According to ML-r2SCAN, ErBiO2S [P3m1] has a m_h* (ab plane) of 0.9 m_e.

According to ML-r²SCAN+rVV10, tetragonal MgRbSb [P4/nmm] has a m_h* (ab plane) of 0.4 m_e.